Estimated by a model fitted to DFT

We ran surrogate HSE06 on a complex of substitutional Fe on the Al sublattice and substitutional Hf on the Al sublattice in wurtzite AlN (P63mc) (remark: shallow levels aren't counted) and found that its 0/-1 level below the conduction band minimum is 0.49 eV. When Zn on the Si site next to an extra, interstitial Cl atom in diamond cubic Si (Fd-3m) is calculated with ML-HSE06 (remark: shallow levels aren't counted), the transition level below conduction band (0/-1) is 0.66 eV. When the Be_Hf-N_i pair in monoclinic HfO2 is calculated with surrogate HSE06 (remark: shallow levels aren't counted), the transition level below conduction band (-3/-5) is 1.41 eV. We ran ML-estimated HSE06 on the Si vacancy beside a V_Si vacancy in hafnon, HfSiO4 (remark: shallow levels aren't counted) and found that its transition level below conduction band (0/-1) is 4.86 eV. When the Nb_Al substitutional defect directly beside substitutional Nb on the Al site in corundum (Al2O3) is calculated with ML-HSE06 (remark: shallow levels aren't counted), the ε(+1/0) measured down from the conduction band edge is 3.05 eV. We ran ML-estimated HSE06 on Te on the O sublattice adjacent to a single Ag atom replacing Si in quartz (SiO2) (P3221) (remark: shallow levels aren't counted) and found that its energy of the 0/-1 transition below the conduction band bottom is 5.05 eV. When a complex of Cl in place of one C atom and an O_C substitution in 4H-SiC (P63mc) is calculated with surrogate HSE06 (remark: shallow levels aren't counted), the depth of the +3/+2 level below the CBM is 1.22 eV. We ran ML-estimated HSE06 on As on In's site next to As on In's site in zinc-blende InP (remark: shallow levels aren't counted) and found that its +2/+1 transition level relative to the CBM (downward) is 0.46 eV. When Li substituting for Be next to a N_O substitution in α-BeO is calculated with surrogate HSE06 (remark: shallow levels aren't counted), the CBM-referenced depth of ε(+1/0) is 8.13 eV. We ran ML-estimated HSE06 on Te in place of one O atom next to a Ni_i interstitial in monoclinic ZrO2 (remark: shallow levels aren't counted) and found that its E_C − ε(+6/+4) is 4.41 eV. We ran ML-predicted HSE06 on N at a F site next to Zn replacing a Ca atom in CaF2 (Fm-3m) (remark: shallow levels aren't counted) and found that its +1/0 transition level relative to the CBM (downward) is 6.2 eV. When a nearest-neighbor pair of selenium substituting for oxygen and scandium substituting for indium in bixbyite In2O3 (Ia-3) is calculated with ML-predicted HSE06 (remark: shallow levels aren't counted), the E_C − ε(+2/0) is 1.13 eV.